A fitted model's guesses for materials that may not exist (not simulated directly):

Task: estimate the ML-DFT-r2SCAN result for CuOsF6 (P42/m, #84).
Answer: transverse sound velocity 1.76 km/s

Task: estimate the ML-r2SCAN+rVV10 result for ZnIn2SnP4 (Ibca, #73).
Answer: transverse sound velocity 2.82 km/s

Q: What does ML-DFT-r2SCAN give for YMg3Zn2 (P63/mmc, #194)?
A: The transverse sound velocity is 2.77 km/s.

Q: What does ML-DFT-r2SCAN give for Sc3Pt2Ge2 (Pbcm)?
A: The transverse sound velocity is 2.57 km/s.

Q: What does ML-DFT-r2SCAN give for Gd2TaO5 (P42/m, #84)?
A: The transverse sound velocity is 2.71 km/s.

Q: What does ML-DFT-r2SCAN give for Zr5GeN4 (I4/m)?
A: The transverse sound velocity is 4.07 km/s.

Q: What does ML-DFT-r2SCAN give for Lu2Sc3Fe6Ni3Ir3Ru (Pmmn, #59)?
A: The transverse sound velocity is 2.57 km/s.

Q: What does ML-DFT-r2SCAN give for PtTiAu6 (P4/mmm, #123)?
A: The transverse sound velocity is 1.31 km/s.

Q: What does ML-DFT-r2SCAN give for Y3RuGa3Sn2 (P-62m, #189)?
A: The transverse sound velocity is 2.66 km/s.

Q: What does ML-DFT-r2SCAN give for ZrTaHgN (R3m, #160)?
A: The transverse sound velocity is 2.49 km/s.

Q: What does ML-r2SCAN+U give for Sc2V2O7 (I41/a, #88)?
A: The transverse sound velocity is 4.36 km/s.

Q: What does ML-DFT-r2SCAN give for Sc8HgIrRh6 (P4/mmm, #123)?
A: The transverse sound velocity is 2.62 km/s.

Q: What does ML-DFT-r2SCAN give for Nb2PdC (P63/mmc, #194)?
A: The transverse sound velocity is 2.76 km/s.

Q: What does ML-DFT-r2SCAN give for Pr3Al3V2Ir5Pd7 (Amm2, #38)?
A: The transverse sound velocity is 2.36 km/s.

Q: What does ML-DFT-r2SCAN give for Th5In2Si (I4/mcm, #140)?
A: The transverse sound velocity is 1.76 km/s.

Task: estimate the ML-DFT-r2SCAN result for Hf2Sc2Pd3Au (P4/mmm).
Answer: transverse sound velocity 1.85 km/s